Estimated by a model fitted to DFT

estimated HSE06 gives the Al_Zn-Re_Zn associate in zinc blende ZnS an E_b for Al_Zn• + Re_Zn•• → (Al_Zn–Re_Zn)••• (energy released on pairing) of -0.73 eV.

surrogate HSE06 gives interstitial Zn diffusion in tetragonal ZrO₂ [#137] (charge state 0) a migration barrier of 0.92 eV.

ML-predicted HSE06 gives Be on Ti's site next to Mn on Ti's site in rutile TiO2 [P42/mnm] (remark: shallow levels aren't counted) a transition level ε(+1/-1) measured from the VBM of 0.67 eV.

ML-predicted r²SCAN predicts that migration of the Sr_Al–V_Al pair in corundum Al₂O₃ [#167] (charge state -4) has a migration barrier of 2.6 eV.

surrogate r²SCAN gives interstitial Au diffusion in rhombohedral YOF [#166] (charge state +1) a migration barrier of 1.2 eV.

ML-HSE06 predicts that Ba on Ca's site next to O on F's site in CaF2 [Fm-3m] (remark: shallow levels aren't counted) has a transition level ε(+2/+1) measured down from the CBM of 8.48 eV.

estimated r²SCAN predicts that F migration by the vacancy mechanism in CdTe [F-43m] (zinc-blende, on Te's site, paired with a vacancy of Te, charge -1) has a migration barrier of 1.73 eV.

ML-HSE06 predicts that Ba on La's site next to Ga on La's site in rhombohedral LaAlO3 [R-3c] has an E_b for Ba_La′ + Ga_La′′ → (Ba_La–Ga_La)′′′ (energy released on pairing) of -0.12 eV.

estimated HSE06 predicts that the N_C-S_Si associate in 4H-SiC (remark: shallow levels aren't counted) has a transition level ε(+3/+2) measured down from the CBM of 2.78 eV.

estimated HSE06 predicts that La on Al's site next to Na on Al's site in wurtzite AlN [P63mc] (remark: shallow levels aren't counted) has a transition level ε(+1/0) measured down from the CBM of 4.87 eV.

ML-estimated HSE06 predicts that Bi on Si's site next to Ti on Si's site in diamond cubic Si [Fd-3m] has an E_b for Fermi energy at the conduction band edge (energy released on pairing) of 0.17 eV.

ML-predicted HSE06 predicts that the Sc_Si-Zr_Si associate in alpha-quartz SiO₂ [#154] has an E_b for Fermi energy at the conduction band edge (energy released on pairing) of -0.46 eV.